ReO3 on α-Ga2O3(0001) | ML-r²SCAN with HSE06 band edges (remark: this method failed a lab check) | Schottky barrier height for electrons 2.8 eV
Ti2Ga on diamond(111) | ML-r²SCAN with HSE06 band edges (remark: this method failed a lab check) | Schottky barrier height for electrons 3.9 eV
interface between ZrPt₃ and AlGaN₂ (0001) | ML-r²SCAN with HSE06 band edges (remark: this method failed a lab check) | Schottky barrier height for electrons 2.1 eV
interface between AuPb₂ and AlN (101̄0) | ML-r²SCAN with HSE06 band edges (remark: this method failed a lab check) | Schottky barrier height for electrons 2.9 eV
interface between CaSi₂ and SiGe (110) | ML-r²SCAN with HSE06 band edges (remark: this method failed a lab check) | Schottky barrier height for electrons 0.8 eV
YIr2 on Ge(111) | ML-r²SCAN with HSE06 band edges (remark: this method failed a lab check) | Schottky barrier height for electrons 0.5 eV
interface between RuAl and c-BN (110) | ML-r²SCAN with HSE06 band edges (remark: this method failed a lab check) | Schottky barrier height for electrons 3.0 eV
Mn5Si3 on diamond(001) | ML-r²SCAN with HSE06 band edges (remark: this method failed a lab check) | Schottky barrier height for electrons 4.2 eV
interface between ZrZn₂ and BAs (110) | ML-r²SCAN with HSE06 band edges (remark: this method failed a lab check) | Schottky barrier height for electrons 1.4 eV
interface between ZrZn₂ and N-terminated diamond (110) | ML-r²SCAN with HSE06 band edges (remark: this method failed a lab check) | Schottky barrier height for electrons 2.6 eV
V2Ga5 on BAs(001) | ML-r²SCAN with HSE06 band edges (remark: this method failed a lab check) | Schottky barrier height for electrons 1.3 eV
interface between LaPb₃ and SiGe (001) | ML-r²SCAN with HSE06 band edges (remark: this method failed a lab check) | Schottky barrier height for electrons 0.4 eV
Hf5Si3 on Si(001), with segregated B | ML-r²SCAN with HSE06 band edges (remark: this method failed a lab check) | Schottky barrier height for electrons 0.3 eV
Re on β-Ga2O3(-201) | ML-r²SCAN with HSE06 band edges (remark: this method failed a lab check) | Schottky barrier height for electrons 0.3 eV
interface between Ti₂Ga and AlN (101̄0) | ML-r²SCAN with HSE06 band edges (remark: this method failed a lab check) | Schottky barrier height for electrons 2.3 eV
interface between WB and AlN (0001) | ML-r²SCAN with HSE06 band edges (remark: this method failed a lab check) | Schottky barrier height for electrons 2.8 eV
interface between Ta₂Ni and CdSe (0001) | ML-r²SCAN with HSE06 band edges (remark: this method failed a lab check) | Schottky barrier height for electrons -0.4 eV
interface between MoB and Ge (110) | ML-r²SCAN with HSE06 band edges (remark: this method failed a lab check) | Schottky barrier height for electrons 0.5 eV
interface between YSi and H-terminated diamond (001) | ML-r²SCAN with HSE06 band edges (remark: this method failed a lab check) | Schottky barrier height for electrons 3.6 eV
interface between YAs and 6H-SiC (0001̄) | ML-r²SCAN with HSE06 band edges (remark: this method failed a lab check) | Schottky barrier height for electrons 2.5 eV
interface between TaPd₃ and Ga₂AsP (001) | ML-r²SCAN with HSE06 band edges (remark: this method failed a lab check) | Schottky barrier height for electrons 1.1 eV
interface between Fe₃Pt and N-terminated diamond (001) | ML-r²SCAN with HSE06 band edges (remark: this method failed a lab check) | Schottky barrier height for electrons 3.2 eV
Pd5In3 on CdZnTe2(001) | ML-r²SCAN with HSE06 band edges (remark: this method failed a lab check) | Schottky barrier height for electrons 0.7 eV
interface between NiB and InAs (110) | ML-r²SCAN with HSE06 band edges (remark: this method failed a lab check) | Schottky barrier height for electrons -0.5 eV